Machine-learning estimates, not calculations

surrogate r2SCAN+rVV10 predicts that Ga(010) on V2O5(001) (shcherbinaite structure) (remark: this method failed a lab check: a work of adhesion's change between two substrates) has a work of separation of 0.99 J/m². surrogate r2SCAN+rVV10 gives the KCl(110) [Fm-3m]/CuCl(110) [F-43m] interface a work of separation of 0.31 J/m².